A machine-learned model estimated all of the following values to approximate the stated functional; they are not calculations or measurements. Some random noise has been added.

The ML-r2SCAN number for the separation energy per unit area (after relaxation, impurity kept on the side that minimizes the energy) of the Tl(0001)/rhombohedral MoB2-type MoB2(01-12) stack with an amount of F equivalent to 1/2 ML between the layers (remark: not checked against measurements) is about 0.79 J/m².
In the ML-r2SCAN+rVV10 description of Pd(111) in contact with In2O3(11-20) (corundum structure) across an interface containing an amount of S equivalent to 1/4 ML (remark: this method failed a lab check: a work of adhesion's change between two substrates), the relaxed separation work is 0.79 J/m².
In this work, the relaxed adhesion energy (work per area to split the interface, minimized over which surface keeps the impurity) for the Pt3Sn(111)/rock salt-type TiC(001) boundary decorated with 0.75 ML of Cl (remark: this method has passed no lab check, and failed one on pairs that react) at the ML-r2SCAN+rVV10 level is 1.0 J/m2.
In the ML-r2SCAN+rVV10 description of the Au(111)/C49-type TiSi2(010) boundary decorated with S at 0.94 monolayer coverage (remark: this method has passed no lab check, and failed one on pairs that react), the relaxed work of adhesion is about 0.7 J/m2.
The table lists the ML-r2SCAN interfacial work of separation (both surfaces relaxed, impurity retained by the one that binds it more strongly) for Ni(111)/baddeleyite-type ZrO2(111) with 5.1e14 atoms/cm² of Cl between film and substrate (remark: not checked against measurements) as 0.2 J/m².
When the Ni(111)/ZrN(110) (rock salt structure) junction incorporating 2.3 Mg atoms per square nanometre (remark: this method has passed no lab check, and failed one on pairs that react) is treated with ML-r2SCAN+rVV10, the separation energy per unit area (after relaxation, impurity kept on the side that minimizes the energy) is about 3.3 J/m².
With exchange and correlation described by ML-r2SCAN+rVV10, the relaxed work of separation (cost per unit area of detaching the film, with the impurity on the more favourable face) for Ag(001) bonded to wurtzite-type ZnO(10-10) with Cl at a coverage of 0.25 ML in between (remark: this method failed a lab check: a work of adhesion's change between two substrates) is 1.0 J/m2.
The ML-r2SCAN relaxed adhesion energy (work per area to split the interface, minimized over which surface keeps the impurity) for Pt(001) bonded to scheelite-type SrMoO4(112) with 6.5 atoms/nm² of H in between (remark: not checked against measurements) is 0.5 J/m2.
The predicted relaxed film-substrate work of separation for the TiN(001)-on-α-MoB-type MoB(112) interface carrying S impurities at 5.2e14 cm⁻² (remark: this method has passed no lab check, and failed one on pairs that react), using ML-r2SCAN+rVV10, is 0.79 J/m2.
Modelling an interface holding P at a dose of 8.2e14 cm^-2 between W(110) and Fe2P-type Pd2Si(10-11) (remark: not checked against measurements) with ML-r2SCAN, one finds that the work of separation after relaxation is 1.8 J/m².
With exchange and correlation described by ML-r2SCAN, the work of separation (relaxed separated slabs minus the joined interface, per unit area, with the impurity on its preferred side) for a layer of Os(0001) on a substrate of Nb2O5(111) (B-type pentoxide structure) with B impurities at 4.0e14 cm⁻² sandwiched between them (remark: not checked against measurements) is 1.3 J/m2.
For the relaxed work of separation (impurity left on the energetically preferred surface) for ReB2(10-10) (rhenium diboride structure) covered first with B at 0.57 monolayer coverage and then with Ir(111) (remark: this method has passed no lab check, and failed one on pairs that react), the ML-r2SCAN+rVV10 value is 4.6 J/m².
